Learned estimates of DFT results (not simulated directly)

Ge2Pt2Sc (P4/nmm, No. 129) by ML-r²SCAN => plasma frequency 4.48 eV
HfMg9Bi2As2Pb2 (R3m) by ML-r²SCAN => plasma frequency 1.63 eV
SrPd4As2 (Cmmm) by ML-r²SCAN => plasma frequency 4.32 eV
AsFeSe2Ti (C2/m, No. 12) by ML-r2SCAN+rVV10 => plasma frequency 1.66 eV
Fe5Pd6Ti (Cmmm, No. 65) by ML-r²SCAN => plasma frequency 4.85 eV
Ir2Mg2Sc (Cmmm, No. 65) by ML-r²SCAN => plasma frequency 4.96 eV
FeMg3Ni7P6 (Pmc2_1, No. 26) by ML-r²SCAN => plasma frequency 1.93 eV
BaBi2Mg (P4/nmm, No. 129) by ML-r2SCAN+rVV10, from the Fermi surface => average plasma frequency 3.96 eV
Cr7MnMo8Si7Zn (P-62m, No. 189) by ML-r²SCAN => plasma frequency 1.92 eV
BaInTcRhAu5 (P4/mmm) by ML-r²SCAN => plasma frequency 3.46 eV
Ni3SrZn9 (C2/m, No. 12) by ML-r²SCAN => plasma frequency 4.49 eV
Au2Ga10Rh7Y7 (C2/m, No. 12) by ML-r²SCAN => plasma frequency 3.24 eV
NaCa2CuSi3Pt2 (P-6m2) by ML-r²SCAN => plasma frequency 4.88 eV
ScMgCoC2 (I-4m2) by ML-r²SCAN => plasma frequency 3.88 eV
Cr4CsSe12Sn2Ta2 (P1, No. 1) by ML-r²SCAN => plasma frequency 0.95 eV
Cu8Mn2NbSe10Sn2 (P3, No. 143) by ML-r²SCAN => plasma frequency 0.69 eV
Ga5Ta6 (P6_3/mmc, No. 194) by ML-r²SCAN => plasma frequency 2.71 eV
FeGa2La6 (P-62m, No. 189) by ML-r²SCAN => plasma frequency 1.94 eV
Y5Co3 (P63/mcm) by ML-r²SCAN => plasma frequency 1.60 eV
Al5N15Pr12 (P-62m, No. 189) by ML-r²SCAN => plasma frequency 2.01 eV
MgSn2SbRh (P4/mmm) by ML-r²SCAN => r2SCAN plasma frequency 4.12 eV
GeMg2SnSr (I4mm, No. 107) by ML-r²SCAN => plasma frequency 3.04 eV
Au15GaNa2Pd4 (I-43d, No. 220) by ML-r²SCAN => plasma frequency 4.47 eV
Cu2MgSi2Y (P-3m1, No. 164) by ML-r²SCAN => plasma frequency 4.90 eV
La3O4 (Pm-3m) by ML-r2SCAN+rVV10, from the Fermi surface => average plasma frequency 3.62 eV
In7Sr2 (P-3m1, No. 164) by ML-r²SCAN => plasma frequency 4.47 eV
ScAgAu2Al2 (P-3m1) by ML-r²SCAN => plasma frequency 5.45 eV
AgCuFeSi2 (I-4m2, No. 119) by ML-r²SCAN => plasma frequency 3.08 eV
Na3Li3Y4P4 (C2/m) by ML-r²SCAN => plasma frequency 2.04 eV
Cu4Ga8PdSc18Ti2 (F-43m, No. 216) by ML-r²SCAN => plasma frequency 1.08 eV
MnCo2Ni3 (Cmmm) by ML-r²SCAN => plasma frequency 6.07 eV
BaPd4Sn2 (I4/mcm) by ML-r²SCAN => plasma frequency 3.97 eV